Approximate values from a learned model (not first-principles results)

Hf on Si's site in SiSe2 [Ibam] was studied in an ML model of the study of a defect (r2SCAN+rVV10, against HSE06's band edges) (remark: further charges may be stable), where its defect formation energy E_f (E_F at midgap, most favorable chemical potentials) equals 1.15 eV.

an orthorhombic Pd2C2O(112) slab [Pnma, #62] was studied in an ML model of the study of adsorption in HSE06+D4 (starting from r2SCAN's structures), where its CO adsorption energy (HSE06+D4) equals -1.21 eV.

Within ML-r²SCAN, a rhombohedral La2SnHgPo2O10(11-20) slab [R3m, #160] is found to have an ionization potential (IP) of 5.74 eV.

Sb(0001)/YTaO4(010) was studied in ML-r2SCAN+rVV10 (remark: this method failed a lab check), where its ideal work of separation equals 0.30 J/m².

Within ML-r2SCANh, triclinic Sr2AgGe3(PO4)6 [P1, #1] is found to have a static k value of 9.3.

Within ML-r²SCAN, a tetragonal FeCuPt2(212) slab [P4/mmm, #123] is found to have a γ_surf of 2.05 J/m².

Within ML-r2SCAN+rVV10, the VB2(10-12)/CaCrO4(110) interface (remark: this method failed a lab check) is found to have an ideal work of separation of 2.38 J/m².

amorphous Zr62Pb38 oxide was studied in ML-r²SCAN (remark: a learned potential made the glass), where its static dielectric constant ε_0 equals 23.2.